* La7Mn2V5In7 in No. 62: ML-r²SCAN formation energy from the elements -0.3 eV per atom
* BaZnAsF in P4/nmm, Al on Zn's site: ML-r2SCAN with HSE06 band edges (remark: further charges may be stable) trap level E_t − E_v (0/+) 1.1 eV
* KHgAuSe2 in Cmme: ML-r2SCAN+rVV10 m_h 0.6 m_0
* Y2GeS4(001) surface in No. 119: ML-r2SCAN+rVV10 E_vac − E_VBM 5.4 eV
* Ba2Cu4Zn5 in No. 12: ML-r²SCAN free-carrier plasma frequency 3.7 eV
* Sr7Cu8InO16 in No. 119: ML-r2SCAN+U K_0 121 GPa
* TlBi15O8F32 in P1: ML-r2SCAN+rVV10 CBM effective mass 3 m_0
* B in P42/mnm: ML-HSE predicted band gap 2.0 eV
* PbTiO3/KNb0.5Ta0.5O3 interface, (001) orientation, at the in-plane lattice constant of SrTiO3: an ML model of a dielectric-dependent hybrid+SOC (remark: this method failed a lab check) valence band offset (PbTiO3 relative to KTa0.5Nb0.5O3) 1.2 eV
* MgIn4S3 in No. 13: ML-r²SCAN K_0 34 GPa
* Ti3PbO8 in No. 65: ML-PBE0 high-frequency dielectric constant 5.9
* Mo3Sn(221) surface in No. 223: ML-GGA-PBEsol workfunction 4.3 eV
* Na on a diamond(100) substrate: ML-r2SCAN with HSE06 band edges (remark: this method failed a lab check) Φ_Bn 4.1 eV
* Y2Tc2O7 in Fd-3m: ML-HSE predicted band gap 2.8 eV
* Sc5Te4 in No. 87: ML-r²SCAN direction-averaged coefficient of linear thermal expansion (CLTE) at room temperature 14 ppm/K
* TiCu on a 3C-SiC(110) substrate: ML-r²SCAN interfacial energy per unit area (γ_int) 1.0 J m⁻²